Surrogate-model predictions

monoclinic HfO2, complex of substitutional Ni on the Hf site and K at an interstitial site at nearest-neighbour separation by surrogate HSE06 (remark: shallow levels aren't counted) → location of ε(-1/-2) above the valence band edge 4.78 eV
β-Si3N4 (P63/m), nearest-neighbor pair of a Zr atom occupying a Si site and an Al atom occupying a Si site by surrogate HSE06 (remark: shallow levels aren't counted) → -1/-2 ionization level above the VBM 5.03 eV
cubic CeO2, nearest-neighbor pair of a Fe_Ce substitution and Be at a Ce site by estimated HSE06 (remark: shallow levels aren't counted) → ε(+1/0) referenced to the valence band edge 0.97 eV
cubic diamond (C), In substituting for C immediately neighbouring the B-on-C substitution by surrogate HSE06 (remark: shallow levels aren't counted) → transition level above valence band (-1/-2) 4.24 eV
sphalerite ZnSe, O on Se's site next to a vacancy of Zn by surrogate HSE06 (remark: shallow levels aren't counted) → transition level above valence band (0/-1) 0.63 eV
α-quartz SiO2, first-neighbour pair formed by Li at a site normally held by Si and substitutional C on the O site by surrogate HSE06 (remark: shallow levels aren't counted) → ε(+1/-1) referenced to the valence band edge 3.87 eV
tetragonal SrTiO3, extra, interstitial C atom beside a F_O substitution by ML-estimated HSE06 (remark: shallow levels aren't counted) → ε(0/-1) − E_V 3.17 eV
cubic Y2O3 (Ia-3), Se_O-Co_i complex by estimated HSE06 (remark: shallow levels aren't counted) → position of the +3/+2 level above the VBM 1.12 eV
4H-SiC, Se on Si's site next to interstitial C by surrogate HSE06 (remark: shallow levels aren't counted) → transition level above valence band (+3/+2) 0.03 eV
rutile SnO2 (P42/mnm), N_O-Be_i complex by ML-HSE06 (remark: shallow levels aren't counted) → E(+2/+1) − E_VBM 0.77 eV
HfZrO4 (Pc), Be_Hf-H_i complex, an ordered alloy by ML-HSE06 (remark: shallow levels aren't counted) → thermodynamic charge transition level (-1/-3) from the valence band 4.61 eV
wurtzite AlN, O substituting for N immediately neighbouring Mn substituting for Al by ML-HSE06 (remark: shallow levels aren't counted) → +2/+1 ionization level above the VBM 0.51 eV